- AuH₂Pt₂ (I4/mmm): ML-DFT-r2SCAN bulk modulus 185 GPa
- (111)-oriented Ir₇Ta surface (Fm-3m): ML-DFT-r2SCAN surface energy γ 2.59 J/m^2
- β-Al1.25Ga0.75O3/β-Al1.5In0.25Ga0.25O3 on β-Al1.25In0.25Ga0.5O3(010): an ML model of a dielectric-dependent hybrid + spin-orbit coupling (remark: this method failed a lab check) conduction-band offset (β-Al₁.₅In₀.₂₅Ga₀.₂₅O₃ minus β-Al₁.₂₅Ga₀.₇₅O₃) -0.37 eV
- interface between crystalline Nb₃MoC₄ and amorphous Al₂O₃, interfacial oxygen 2 nm⁻²: ML-DFT-r2SCAN (remark: a learned potential made the glass; this method failed a lab check) effective work function of the metal on the dielectric 5.11 eV
- Be2ZnSe3 (Imm2), (013) surface, from the bulk band edges: ML-DFT-HSE06 ionisation energy 6.26 eV
- N₄NbY₄ (I4/m): ML-DFT-r2SCAN predicted energy band gap 0.00 eV
- hexagonal close-packed W, single copper impurity atom: ML-r2SCAN+rVV10 solution energy referenced to the solute's elemental chemical potential 1.48 eV
- Tl₂Cd(SeO₄)₂·2H₂O (P-1): ML-DFT-r2SCAN bulk modulus 27.9 GPa
- AlC₂Mo₃ MAX phase, vacancy-mediated Al self-diffusion, path: the easiest: ML-r2SCAN on a learned potential's paths E_mig 0.63 eV
- film of V₃Sn(110) on AlP(110), fit 2: ML-r2SCAN+rVV10 with HSE06 band edges (remark: this method failed a lab check) Schottky barrier to the conduction band 0.59 eV
- Pb2Ac2O7 (Fd-3m): ML-DFT-r2SCAN E_form -2.29 eV atom⁻¹
- film of Co₂MnSi(111) on GaAs(100): ML-r2SCAN+rVV10 (remark: this method failed a lab check) separation work 3.17 J/m^2
- O₅ScYZr (P2₁/c), carriers: electrons: ML-HSE06 with spin-orbit coupling where it matters conduction-band effective mass 1.30 m₀
- (110)-oriented GaIr₂Ta surface (Fm-3m): ML-DFT-r2SCAN hydrogen adsorption energy calculated with the r²SCAN functional -0.63 eV
- (001)-oriented BaO₃Pd₂ surface (I4₁/amd), from the bulk band edges: ML-DFT-r2SCAN ionisation energy 3.55 eV
- F₈O₄SnZr₃ (C2/m): ML-r2SCAN+rVV10 conduction-band effective mass 1.32 m₀